Estimates, from a fitted model

Columns: ML-estimated energy gap [eV]; ML-estimated thermal conductivity [W/(m K)]
LiYZnSe₃, 2.4 1.67
orthorhombic Mn₀.₁₈Mg₀.₈₂As (space group Pnma, no. 62), 1.0 2.04
AgSbP2S6, 2.0 1.00
Cs₂Er₂Si₂Hg₃S₁₁, 2.9 0.53
NaSeF, 2.1 1.67
Fe3B0.94Si0.06O5, 1.1 4.45
cubic Rb₂ZrBr₆ (space group Fm3̄m, no. 225), 3.4 0.58
Na2Ni2.4Zn1.6B4O11, 3.7 3.30
Ca₂Gd₀.₁Yb₀.₉NbO₆, 3.7 2.55
AsPRh₀.₉₅Co₀.₀₅, 0.9 15.3
orthorhombic Ca₁.₉₆Sr₀.₀₄Ge (space group Pnma, no. 62), 1.1 1.35
Ba₃BiS₃F₃, 1.9 1.01
Al0.95Ga0.05Sb0.34P0.66, 1.8 13.1
Ba₃CuIr₂O₉, 0.34 1.62
Sm₀.₉₄Nd₀.₀₆BaAsO, 1.3 1.58
RbFe₃SiO₇, 2.4 3.40
Cl₂CrO₁₁Sb₂, 2.8 2.20
LiICl₂, 2.1 1.00
GaScCoSe4, 1.1 1.88
CdSnSb₂, 0.09 3.41
Sr2Al2.4Ga3.6O11, 5.0 3.13
SmSc(FeO₃)₂, 1.9 4.31
Sn0.1Ge0.9Se, 1.1 0.91
CoSi0.75Ge0.25N2, 2.3 10.6
K2La2Zr3O10, 4.9 2.53
MgAg₂Pb₃Se₂O₃, 1.2 0.62
Zn₀.₄₇Fe₀.₅₃O, 2.3 5.4
TiGeSe₆, 0.9 1.12
Bi₂Te₀.₄₉Se₂.₅₁, 0.28 0.95
Zn₀.₈S₀.₇Ga₀.₃P₀.₂, 2.6 3.84
K₂ZrI₆, 2.2 0.58
Cs₆Se₀.₉₇S₀.₀₃I₄, 3.8 0.52